Estimates for ideal, clean interfaces

When P-62m Pd2Ge(10-10) on I4/mcm TiSb2(101) is calculated with ML-r2SCAN+rVV10, the interface separation energy is 2.2 J/m^2.
When the Be (10-10) (P6<sub>3</sub>/mmc)/ZnO (10-10) (P6<sub>3</sub>mc) interface is calculated with ML-r2SCAN+rVV10 (remark: this method failed a lab check: work of separation), the interface separation energy is 2.1 J/m^2.
When the Fe (110) (Im-3m)/Tb<sub>2</sub>O<sub>2</sub>Te (102) (I4/mmm) interface is calculated with ML-r2SCAN+rVV10 (remark: this method failed a lab check: work of separation), the interface separation energy is 1.6 J/m^2.
We ran ML-r2SCAN+rVV10 on the Pd<sub>3</sub>B (001) (Pnma)/FeP<sub>2</sub> (001) (Pnnm) interface (remark: this method failed a lab check: work of separation) and found that its interface separation energy is 2.9 J/m^2.
When the Nb<sub>2</sub>AlC (0001) (P6<sub>3</sub>/mmc)/PtCoO<sub>2</sub> (01-12) (R-3m) interface is calculated with ML-r2SCAN+rVV10, the interface separation energy is 4.3 J/m^2.
When P42/mnm Ti2N(210) on Imm2 Cu2GeTe3(010) is calculated with ML-r2SCAN+rVV10, the interface separation energy is 2.1 J/m^2.
We ran ML-r2SCAN+rVV10 on the NbN (10-11) (P-6m2)/CuGaS<sub>2</sub> (101) (I-42d) interface (remark: this method failed a lab check: work of separation) and found that its interface separation energy is 2.3 J/m^2.
We ran ML-r2SCAN+rVV10 on the WS<sub>2</sub> (0001) (P6<sub>3</sub>/mmc)/Bi<sub>2</sub>Te<sub>2</sub>S (0001) (R-3m) interface and found that its interface separation energy is 0.3 J/m^2.